Please note that all values here are machine-learned estimates of the indicated method's results, not actual calculations or measurements. Some random noise has been added.

For a system consisting of S substituting for Ge complexed with Be substituting for Si in zinc-blende SiGe (F-43m, ordered alloy), the surrogate HSE06 E_b (neutral defects, > 0 is attractive) is 2.5 eV.
Going by surrogate r2SCAN, the segregation energy (best interface site versus semiconductor bulk, negative values favour pile-up) for interstitial palladium at the silicon(110) face beneath a layer of Hf5Ge3 (remark: an idealized interface) should be -2.53 eV.
Here the interface segregation energy (referenced to the dopant inside the semiconductor, negative if the best interface site attracts it) for aluminum on a host lattice site at the boundary between SiGe(100) and a film of yttrium monosilicide (remark: an idealized interface) is given by surrogate r2SCAN as about -0.86 eV.
When the hafnium interstitial at the interface of silicon(100) with an overlayer of PtZn (remark: an idealized interface) is treated with surrogate r2SCAN, the interfacial dopant segregation energy is -2.4 eV.
For C on O's site next to interstitial Sc in rutile GeO2 (P42/mnm), we find the surrogate HSE06 binding energy (positive if they attract) (between neutral defects) to be about 3.2 eV.
The segregation energy for one chlorine atom in an interstitial position at the plane of contact between HfZn2 and silicon(100) (remark: an idealized interface), according to surrogate r2SCAN, is -1.9 eV.
When Zr on Si's site next to interstitial C in zinc-blende SiGe (F-43m, an ordered alloy) is treated with surrogate HSE06, the binding energy (positive if they attract) (between neutral defects) is about 2.0 eV.
